Compound  Symmetry  Case  Method  Remark  Result
film of CuAu(101) on Ti-ended Ti3SiC2(0001)  -  -  ML-r2SCAN+rVV10  this method failed a lab check  separation work 4.16 J/m²
MgBiTe3  R3  -  ML-HSE  -  high-frequency relative permittivity 13.5
NaSb0.75Nb0.25O3/LaScO3 heterojunction, strained to Sr0.5Pb0.5Hf0.75Ti0.25O3 (001)  -  -  an ML model of a dielectric-dependent hybrid + spin-orbit coupling  this method failed a lab check  hole barrier from NaNb0.25Sb0.75O3 into LaScO3 -0.36 eV
Pt5Mo3Ag3Ga11Sr2  Pmmm  -  ML-r²SCAN  -  shear modulus 55 GPa
CaCu2Ga  R-3m  -  ML-r²SCAN  -  resistivity ρ at 300 K 12.4 μΩ·cm
Ga19C24O18H39 glass (at.%, 2.309 g/cc)  -  -  ML-r²SCAN  a learned potential made the glass  static relative permittivity εr 7.7
BaNa2InRhF8  P-1  (110) surface  ML-r²SCAN  -  E_vac − E_VBM 4.78 eV
Sn2Pt2Sr  P4/nmm  -  ML-r²SCAN  -  intraband plasma frequency 4.71 eV
Ca solute in Cu at 700 K  -  -  ML-r²SCAN  -  segregation free energy at grain boundaries (ΔF_seg) -1.35 eV
InLa3O6  Ia-3  -  ML-r2SCAN0  -  low-frequency dielectric constant 14.9
film of CuZn(110) on Hf-ended SrHfO3(010)  -  -  ML-r2SCAN+rVV10  this method failed a lab check  separation work 1.03 J/m²
InZn3CuS5  P1  I_S  ML-HSE  further charges may be stable  (+1/0) donor level above the valence band 2.12 eV
Nb7Ti2O9  P4/mmm  -  ML-r2SCAN+U  -  enthalpy of formation -2.32 eV per atom
amorphous Si65Zr28B7 oxynitride with 37% N  -  -  ML-r²SCAN  a learned potential made the glass  static relative permittivity εr 9.7
Co3FeTi2  R-3m  -  ML-r²SCAN  -  intraband plasma frequency 3.60 eV
GaLiTeS  R3m  -  ML-r2SCAN+rVV10  -  estimated Eg 1.32 eV
LuGaO3  R-3  temperature: 300  ML-r²SCAN  -  Tr(κL)/3 of the isotopically pure material at room temperature (BTE, r2SCAN functional) 7.3 W m-1 K-1
amorphous Ni63Zr29Y8 oxide  -  -  ML-r2SCAN+rVV10  a learned potential made the glass  formation energy E_f -2.60 eV per atom
CaLi3Si2  C2/m  -  ML-r²SCAN  -  enthalpy of formation -0.34 eV per atom
Rh2Sn on GaAs(001)  -  -  ML-r²SCAN  -  interfacial energy 0.63 J/m²
Cs3H6C17Se9N11  Cm  -  ML-r²SCAN  -  high-frequency relative permittivity 3.32
Ga5As3Se3  Pmm2  (010) surface  ML-r2SCAN+rVV10  -  surface energy σ 0.70 J/m²
NdKS2  R-3m  P_S  ML-r2SCAN+rVV10 with HSE06 band edges  further charges may be stable; 4f levels left out  (+1/0) donor level above the valence band 0.92 eV
Sc4GeSe2(130)  Cmcm  -  ML-r2SCAN+rVV10  -  WF 3.45 eV
Fd-3m C(100) on R-3m NaInSe2(10-14)  -  -  ML-r2SCAN+rVV10 with HSE06 band edges  -  hole barrier from C into NaInSe2 0.36 eV
Hf3Sc4O12  P-1  As_i  an ML model of the study of a defect (r2SCAN, against HSE06's band edges)  further charges may be stable  defect formation energy E_f (EF at midgap, most favorable chemical potentials) 4.54 eV
SrSb2F12  P-1  Te on F's site  ML-r2SCAN+rVV10 with HSE06 band edges  further charges may be stable  (0/-1) acceptor level above the valence band 5.71 eV
amorphous SiO2/HfO2 stack with an oxide layer whose cations are 75% zirconium and 25% gallium  -  -  ML-r²SCAN  a learned potential made the glass; this method failed a lab check; the HfO2 is largely crystalline  ΔVT -0.048 V
Rb6LaSmSb4  R3  -  ML-r2SCAN+rVV10  -  enthalpy of formation -0.79 eV per atom
AgBiMn2F8  I422  -  ML-r2SCAN+U  -  enthalpy of formation -2.53 eV per atom
MoCr2N3(001)  P4/mmm  -  ML-r²SCAN  -  WF 3.73 eV
LaSb4As3  R3m  -  ML-r²SCAN  -  estimated Eg 0.00 eV